RaZr3TiInN7 (P-1)
functional: ML-r²SCAN
effective mass of electrons: 1.0 m_e

Re2O3(PO4)2 (Pnma)
functional: ML-r²SCAN
effective mass of electrons: 3 m_e

Pr7ScNb8O32 (C2)
functional: ML-r²SCAN
effective mass of electrons: 5 m_e

NiSc7I12 (Pbcn)
functional: ML-r2SCAN+rVV10
effective mass of electrons: 3 m_e

Zr2SiO6 (P2/c)
functional: ML-r²SCAN
effective mass of electrons: 3 m_e

Na2CaMgBi2 (Pmc21)
functional: ML-r2SCAN+rVV10
effective mass of electrons: 0.10 m_e

Na4HfO4 (P-1)
functional: ML-r²SCAN
effective mass of electrons: 0.5 m_e

Nb5AlCr2Pt2O18 (P21)
functional: ML-r²SCAN
effective mass of electrons: 4 m_e

Al3In5Ga2Au10S20 (Pmmm)
functional: ML-r2SCAN+rVV10
effective mass of electrons: 0.4 m_e

Y3Ga5HfO14 (P321)
functional: ML-r²SCAN
effective mass of electrons: 0.4 m_e

Rb2CuAs (Cmcm)
functional: ML-r2SCAN+rVV10
effective mass of electrons: 0.4 m_e

Al10Ta4O25 (Pm)
functional: ML-r²SCAN
effective mass of electrons: 2.3 m_e